{"compound": "Sn2ZrCu2S5", "space_group": "No. 12", "method": "ML-r2SCAN", "slope of ln(magnetic moment) vs. ln(volume)": 0.9}
{"compound": "MoNb2Ba3O9", "space_group": "No. 164", "method": "ML-r²SCAN+U", "slope of ln(magnetic moment) vs. ln(volume)": 0.6}